Machine-learning estimates, not calculations

crystal & theory & remark & work of separation [J/m²] \\
\hline
Pb (111) on an AlN (11$\bar{2}$0) (wurtzite type) substrate & estimated r²SCAN+rVV10 & this method failed its lab check & 0.68 \\
P2$_{1}$3 PdGa (100)/P6$_{3}$/mmc Pt$_{2}$B (0001) & estimated r²SCAN+rVV10 & - & 3.19 \\
P4$_{2}$/mnm RuO$_{2}$ (110)/Fm$\bar{3}$m KI (110) & estimated r²SCAN+rVV10 & this method failed a lab check: work of separation & 0.59 \\
Pmmn TaNi$_{3}$ (100)/P2$_{1}$/m TaS$_{3}$ (10$\bar{1}$) & estimated r²SCAN+rVV10 & - & 1.5 \\
P63mc InN(10-10) on P4/nmm BiOBr(001) & estimated r²SCAN+rVV10 & - & 0.38 \\
Im$\bar{3}$m Ta (111)/I4$_{1}$md NbAs (001) & estimated r²SCAN+rVV10 & - & 4.61 \\
R$\bar{3}$m RbTmO$_{2}$ (0001)/Pnnm FeAs$_{2}$ (001) & estimated r²SCAN+rVV10 & - & 0.4 \\
P6$_{3}$/mmc Os (0001)/Pnma TiSi (110) & estimated r²SCAN+rVV10 & - & 4.28 \\
I4/mcm Mo$_{5}$Si$_{3}$ (110)/I4/mmm Hf$_{3}$Te$_{2}$ (001) & estimated r²SCAN+rVV10 & - & 0.97 \\
Pna2$_{1}$ MgSiN$_{2}$ (010)/I4/mcm Ba$_{3}$SiO$_{5}$ (001) & estimated r²SCAN+rVV10 & - & 1.49 \\
Im$\bar{3}$m Li (111)/P$\bar{6}$m2 MoP (10$\bar{1}$1) & estimated r²SCAN+rVV10 & - & 2.51 \\
I4/mcm TiSb$_{2}$ (101)/I$\bar{4}$2m Cu$_{2}$CdSnS$_{4}$ (001) & estimated r²SCAN+rVV10 & this method failed a lab check: work of separation & 0.85 \\